Surrogate-model predictions

An As–In defect pair (As_Si–In_Si) in 4H-SiC was studied in ML-predicted HSE, where its Eb (Fermi level at the conduction band minimum, energy released on pairing) equals 0.42 eV.
Within ML-estimated HSE, Al on Ga's site next to Mg on Ga's site in InGaZnO4 [P2/m] (an ordered alloy) is found to have an Eb ((Al_Ga-Mg_Ga)^{+1} formed from Al_Ga^{0} + Mg_Ga^{+1}, energy released on pairing) of 0.08 eV.
Within surrogate HSE, a Sb–Fe defect pair (Sb_Al–Fe_i) in alpha-Al2O3 (remark: shallow levels aren't counted) is found to have a (+2/+3) charge transition level above the VBM of 3.56 eV.
Within ML-HSE, Bi on Ge's site next to a vacancy of Ge in diamond-cubic Ge [Fd-3m] is found to have an Eb ((Bi_Ge-V_Ge)^{-2} formed from Bi_Ge^{+1} + V_Ge^{-3}, energy released on pairing) of 1.64 eV.
Within ML-estimated HSE, a B–Fe defect pair (B_Ga–Fe_Ga) in zinc-blende GaAs (remark: shallow levels aren't counted) is found to have a (−1/0) charge transition level above the VBM of 0.49 eV.
Within estimated HSE, a Lu–Sn defect pair (Lu_Hf–Sn_Hf) in monoclinic HfO2 (remark: shallow levels aren't counted) is found to have a (0/+1) charge transition level above the VBM of 0.24 eV.
Within ML-predicted HSE, a Ge–K defect pair (Ge_Zr–K_Zr) in monoclinic ordered Hf0.5Zr0.5O2 [Pc] (an ordered alloy) is found to have an Eb ((Ge_Zr-K_Zr)^{-5} formed from Ge_Zr^{-2} + K_Zr^{-3}, energy released on pairing) of -0.42 eV.
A Zr–H defect pair (Zr_La–H_i) in rhombohedral LaAlO3 was studied in ML-predicted HSE, where its Eb ((Zr_La-H_i)^{+2} formed from Zr_La^{+1} + H_i^{+1}, energy released on pairing) equals 0.31 eV.
Within estimated HSE, Mg on In's site next to S on O's site in bixbyite In2O3 [Ia-3] (remark: shallow levels aren't counted) is found to have a (−1/+1) charge transition level above the VBM of 2.14 eV.
Within ML-predicted r²SCAN, Nb interstitial migration in diamond-cubic C [Fd-3m] (q = 0) is found to have a migration barrier of 2.71 eV.
Within estimated HSE, a P–Si defect pair (P_S–Si_Mo) in 2H-MoS2 (remark: shallow levels aren't counted) is found to have a (−1/0) charge transition level above the VBM of 0.2 eV.
Within ML-estimated HSE, an Al substitutional next to a vanadium interstitial in Si-I is found to have an Eb ((Al_Si-vanadium_i)^{+2} formed from Al_Si^{-1} + vanadium_i^{+2} + h⁺, energy released on pairing) of 1.19 eV.
A Mo–P defect pair (Mo_Ga–P_N) in wurtzite GaN [P63mc] was studied in surrogate HSE, where its Eb ((Mo_Ga-P_N)^{+1} formed from Mo_Ga^{+1} + P_N^{0}, energy released on pairing) equals 0.43 eV.
Within surrogate HSE, an Al–O defect pair (Al_W–O_Se) in 2H-WSe2 [P63/mmc] (remark: shallow levels aren't counted) is found to have a (−2/−1) charge transition level above the VBM of 0.61 eV.
A Mg–N defect pair (Mg_Zn–N_O) in wurtzite ZnO [P63mc] was studied in estimated HSE, where its Eb ((Mg_Zn-N_O)^{-1} formed from Mg_Zn^{0} + N_O^{-1}, energy released on pairing) equals -0.16 eV.
A Li–Zr defect pair (Li_Be–Zr_Be) in wurtzite BeO was studied in ML-estimated HSE, where its Eb ((Li_Be-Zr_Be)^{0} formed from Li_Be^{-1} + Zr_Be^{+1}, energy released on pairing) equals 0.85 eV.
Within ML-predicted HSE, Te migration by the vacancy mechanism in ZrO2 [P42/nmc] (tetragonal, on O's site, paired with a vacancy of O, charge +2) is found to have a migration barrier of 2.94 eV.
Within estimated HSE, a vacancy–N defect pair (V_O–N_i) in β-Ga2O3 is found to have an Eb ((V_O-N_i)^{+1} formed from V_O^{+2} + N_i^{-1}, energy released on pairing) of 2.86 eV.
Cl on O's site next to interstitial vanadium (V, which isn't a vacancy) in rutile GeO2 [P42/mnm] was studied in surrogate HSE, where its Eb (Fermi level in the middle of the gap, energy released on pairing) equals -0.79 eV.
Within ML-r²SCAN, Re interstitial migration in zinc-blende AlAs [F-43m] (q = +1) is found to have a migration barrier of 1.17 eV.
Within ML-estimated HSE, a B–F defect pair (B_N–F_N) in h-BN is found to have an Eb (Fermi level at the valence band maximum, energy released on pairing) of -0.03 eV.
A Nb–Y defect pair (Nb_Y–Y_i) in bixbyite Y2O3 was studied in surrogate HSE, where its Eb (neutral pair from neutral constituents, energy released on pairing) equals 1.19 eV.
Within ML-r²SCAN, P migration by the interstitial mechanism in TiO2 [I41/amd] (anatase, charge +3) is found to have a migration barrier of 1.73 eV.
Within ML-r²SCAN, Se interstitial migration in zircon-type HfSiO4 [I41/amd] (q = +2) is found to have a migration barrier of 0.75 eV.
Within estimated HSE, Mn on Al's site next to interstitial Al in wurtzite AlN [P63mc] is found to have an Eb ((Mn_Al-Al_i)^{+2} formed from Mn_Al^{-1} + Al_i^{+3}, energy released on pairing) of 3.21 eV.
Within ML-r²SCAN, Si migration by the vacancy mechanism in Co [P63/mmc] (hcp, on Co's site, paired with a vacancy of Co) is found to have a migration barrier of 0.8 eV.
Within ML-estimated HSE, a Cl–W defect pair (Cl_Se–W_Zn) in zinc-blende ZnSe [F-43m] is found to have an Eb ((Cl_Se-W_Zn)^{0} formed from Cl_Se^{+1} + W_Zn^{-1}, energy released on pairing) of 0.9 eV.